amorphous Al-Si-Y-B-O-N (cation ratio Al:Si:Y:B = 38:37:17:8, N/(N+O) = 0.49) | ML-r2SCAN+rVV10 (remark: a learned potential made the glass) | density 3.4 g/cm³